ML estimates for real and hypothetical materials (not simulated directly):

Calculations on a Pt$_{3}$Sn (111) coating on baddeleyite-structured HfO$_{2}$ (111) with ML-r2SCAN+rVV10 with HSE06 band edges yield an E$_{c}$ − E$_{F}$ at the interface of 2.3 eV. Calculations on K(110) on BaO(110) (rock salt structure) with ML-r2SCAN+rVV10 with HSE06 band edges yield an E$_{c}$ − E$_{F}$ at the interface of 0.2 eV. Calculations on Fe(110) on LaPO4(001) (monazite structure) with ML-r2SCAN+rVV10 with HSE06 band edges yield an E$_{c}$ − E$_{F}$ at the interface of 3.0 eV. Calculations on In(101) on CaCO3(10−14) (calcite structure) with ML-r2SCAN+rVV10 with HSE06 band edges yield an E$_{c}$ − E$_{F}$ at the interface of 3.3 eV.